Machine-learning estimates for known or invented materials

Task: estimate the ML-r²SCAN with HSE06 band edges result for a nitrogen-on-oxygen substitution in TcCrNa<sub>2</sub>O<sub>6</sub> [P2<sub>1</sub>/c] (under the most favorable growth conditions for the defect) (remark: further charges may be stable).
Answer: defect formation energy at mid-gap 3.5 eV

Q: What does ML-r²SCAN with HSE06 band edges give for N on O's site in Na2Ta4O11 [R-3c] (in the growth that favours it most) (remark: further charges may be stable)?
A: The defect formation energy at mid-gap is 1.9 eV.